Compound	Space group	System	Method	Remark	Result
In(101) [I4/mmm]/LaScO3(100) [Pnma] interface	-	-	ML-r²SCAN+rVV10	this method failed a lab check	interfacial work of separation 0.8 J m⁻²
Mg2CdS3	Cc	S-on-Cd antisite defect, in the growth regime where the defect forms most readily	ML-r²SCAN+rVV10 with HSE06 band edges	further charges may be stable	formation energy with the Fermi level at midgap 2.3 eV
I41md NbP(001) on P42/mnm Bi2MgO6(110)	-	-	ML-r²SCAN+rVV10 with HSE06 band edges	this method failed a lab check	Schottky barrier to the conduction band -1.0 eV
La6Al3AsPN9	Pccm	-	ML-r²SCANh	without LO-TO splitting	highest-frequency Γ mode without LO–TO splitting 872 cm-1